Estimated by a model fitted to DFT

Q: What does surrogate r²SCAN+rVV10 give for cubic BeS (110) on a cubic Bi₂Sn₂O₇ (110) substrate?
A: The work of separation is 0.64 J/m².

Task: estimate the surrogate r²SCAN+rVV10 result for orthorhombic PdGe (011) on a cubic PdCu₃ (100) substrate.
Answer: work of separation 2.65 J/m²

Q: What does surrogate r²SCAN+rVV10 give for hexagonal Ru (101̄1) on a rhombohedral RhF₃ (011̄2) substrate (remark: this method failed a lab check: work of separation)?
A: The work of separation is 2.01 J/m².

Q: What does surrogate r²SCAN+rVV10 give for Fm-3m Pt(100) on P41212 SiO2(001) (remark: this method failed a lab check: work of separation)?
A: The work of separation is 1.72 J/m².